Output of a DFT surrogate for possibly hypothetical materials.

1. Bi5Mo4O16 (No. 1): ML-r²SCAN+U and PBEsol+U highest electromechanical coupling constant K² (thickness mode) 13.64 %
2. AgCuReCl6 (No. 146): ML-optB86b-vdW theoretical density 4.65 g/cc
3. PbSrF4 (No. 62): ML-r²SCAN shifted to the HSE06 gap+SOC c-axis refractive index at 589 nm 1.72
4. La4SbSeS2 (No. 10): ML-r²SCAN+rVV10 Fermi-level DOS including spin-orbit effects 0.450 per eV per atom
5. KLi2NpCuBr9 (No. 129): ML-r²SCAN+rVV10 mean sound speed 1.53 km s⁻¹
6. V2NbOs (No. 225): ML-r2SCAN cohesive energy of the solid 6.29 eV atom⁻¹
7. SrCa5Se6 (No. 12): ML-r²SCAN+rVV10 and r²SCAN Frohlich coupling strength for holes 1.72
8. Fr7CsHg8O8 (No. 123): ML-r²SCAN+rVV10 shifted to the HSE06 gap 589 nm birefringence 0.168
9. double perovskite Ca2CoWO6: ML-r²SCAN+U shifted to the HSE06 gap predicted absorption onset relative to the band gap 0.203 eV
10. Zn6PuO8 (No. 225): ML-r²SCAN shifted to the HSE06 gap ideal solar cell efficiency for a 0.5 μm thick absorber with direct absorption only 2.7 %
11. BaGa9Ge2S8 (No. 51): ML-r2SCAN theoretical density 4.19 g/cc
12. C18H22MgO14 (No. 2): ML-r²SCAN+rVV10 shifted to the HSE06 gap double refraction at long wavelengths 0.36
13. AlVO4 (No. 14): ML-r2SCAN predicted direct band gap deformation potential ∂E_g,dir/∂ln V -0.22 eV
14. Tl3TcBr7 (No. 8): ML-r²SCAN+rVV10 shifted to the HSE06 gap predicted absorption onset relative to the band gap 0.122 eV
15. La2InBi (No. 63): ML-r²SCAN+rVV10 electrical resistivity times electron MFP 53.1 ×10⁻¹⁶ Ω m²
16. ScMnZn6Fe2 (No. 58): ML-r2SCAN ħω_p (max) 3.34 eV
17. Sc4AuSbN2 (No. 187): ML-r2SCAN mean atomic volume 16.4 Å³ per atom
18. LaNiCoGaSn (P4/nmm): ML-r2SCAN Young's modulus 91 GPa
19. RbPbIrCl6 (No. 163): ML-r²SCAN+rVV10 bulk modulus B 17 GPa
20. amorphous B56H37N7 (density 1.968 g/cm³): ML-r²SCAN+rVV10 (remark: a learned potential made the glass) average bond length 1.736 Å
21. Al4GeS4 (P-1): ML-r2SCAN magnetic moment per atom 0.000 μ_B/atom
22. La4HfAsS2 (P2/m): ML-r²SCAN+rVV10 ε_2^inter(3 eV) 7.41
23. K2HgSiSe4 (No. 148): ML-r²SCAN+rVV10 energy separation between the two highest valence bands 0.017 eV
24. AgGaGeS4 (No. 82): ML-HSE06 optical refractive index 2.32